At the ML-RPBE level, a (310)-oriented surface of Yb4P3 (space group I-43d) shows a CO adsorption energy using the revised PBE functional of Hammer, Hansen and Nørskov of -1.18 eV. According to ML-r²SCAN, a (001)-oriented surface of SrPtGe (space group P4/nmm) has a NH3 adsorption energy using the regularized-restored SCAN (r²SCAN) functional of -0.62 eV. According to ML-RPBE, a (100)-oriented surface of Hf3CuC2 (space group I4_1/amd) has an OH adsorption energy using the revised PBE functional of Hammer, Hansen and Nørskov of -1.79 eV. According to an ML model of the study of adsorption in HSE06 (starting from r2SCAN's structures), a (01-12)-oriented surface of Pt2AgAu2 (space group R-3m) has a NH3 adsorption energy (HSE06) of -0.82 eV. At the ML-r²SCAN level, a (0001)-oriented surface of RuCu3Te8 (space group P-3m1) shows a CO adsorption energy using the regularized-restored SCAN (r²SCAN) functional of -0.28 eV. According to ML-r²SCAN, a (111)-oriented surface of La8SiTe7 (space group Fm-3m) has a CH3 adsorption energy using the regularized-restored SCAN (r²SCAN) functional of -0.10 eV. According to an ML model of the study of adsorption in HSE06 (starting from r2SCAN's structures), the (112) surface of ReB (space group I41/amd) has a ΔE_H* (HSE06) of -0.46 eV. According to ML-RPBE, the (001) surface of WNi7P2 (space group I4/mmm) has a S adsorption energy (RPBE) of -1.66 eV. At the ML model of the study of adsorption in HSE06 (starting from r2SCAN's structures) level, a (-111)-oriented surface of Ta7TiSi8 (space group P-1) shows a CH3 adsorption energy (HSE06) of 0.20 eV. At the ML model of the study of adsorption in HSE06+D4 (starting from r2SCAN+rVV10's structures) level, the (111) surface of Cu3P (space group Pm-3m) shows a H adsorption energy (HSE06+D4) of -0.44 eV. According to an ML model of the study of adsorption in HSE06 (starting from r2SCAN's structures), a (100)-oriented surface of Pr2TaNiAs2 (space group P-4m2) has a CH3 adsorption energy (HSE06) of -0.09 eV. According to an ML model of the study of adsorption in HSE06+D4 (starting from r2SCAN's structures), a (211)-oriented surface of SrLa2YFe (space group P4/mmm) has a Cl adsorption energy (HSE06+D4) of -3.21 eV.